Learned estimates of DFT results for materials that may not exist (not simulated directly).

Within ML-r2SCAN with HSE06's shift, non-crystalline scandium titanium hafnium oxide (Ti/(Sc+Ti+Hf) = 0.32, Hf/(Sc+Ti+Hf) = 0.24) (remark: a learned potential made the glass; this method failed a lab check) is found to have an estimated optical gap E_opt from Tauc extrapolation of 4.38 eV. Within ML-r²SCAN, a (001)-oriented surface of TlInAg2PtAu4 (space group #47) is found to have a work function φ of 4.00 eV. Y4SnSe2S (space group Imma) was studied in ML-r2SCAN+rVV10, where its formation enthalpy equals -1.83 eV/atom. Within ML-r²SCAN, MgSeO4 (space group #63) is found to have a static k value of 6.6. Within ML-r2SCAN+rVV10 with HSE06 band edges, monolayer GaSe on ZrN(100) (remark: this method failed a lab check) is found to have an electron Schottky barrier of 0.47 eV. Within ML-r2SCAN with HSE06 band edges, antisite Ca on the La sublattice in CaLa2PtO5 (space group #127) (under the most favorable growth conditions for the defect) (remark: further charges may be stable) is found to have a formation energy for E_F in the middle of the band gap of -0.70 eV. C15H9IN2O3S (space group #2) was studied in ML-HSE, where its estimated band-gap energy equals 2.88 eV. Within ML-r2SCAN+rVV10 with HSE06 band edges, Cu at the Mg position in MgBe3Te4 (space group #121) (remark: further charges may be stable) is found to have a transition level ε(1+/0) measured from the VBM of 0.10 eV. C15H14INO (space group #4) was studied in ML-r2SCAN+rVV10, where its effective mass of a hole (m*_h) equals 7.7 m_e. amorphous PTaO5 on GaN was studied in ML-r2SCAN with hybrid band edges (remark: a learned potential made the glass; this method failed a lab check), where its conduction band discontinuity ΔE_c (positive if higher in PTaO5) equals 2.06 eV. Within ML-HSE06 with spin-orbit coupling, BaAgAs (space group #194) is found to have an estimated band-gap energy of 0.46 eV. Within ML-r²SCAN, Ca2Ta6AlGaC5 (space group #11) is found to have a plasma energy of 2.92 eV. Cr and Sc on each other's sites in Sc2Cr4Si5 (space group Ibam) (charge: 0) was studied in ML-r²SCAN, where its total energy change on exchanging the positions of two nearby atoms equals 1.50 eV. Within ML-r²SCAN, ZnLa2O4 (space group R3) (at 300 K) is found to have a κ_lat without phonon-isotope scattering of 2.04 W/(m K). Within ML-r2SCAN+rVV10, KSbTe2 (space group #166) is found to have a formation enthalpy of -0.61 eV/atom. A (10-1)-oriented surface of La8LuAl7SbAsSe12S8Br2 (space group #1) was studied in ML-r²SCAN, where its surface energy per unit area equals 0.56 J m-2.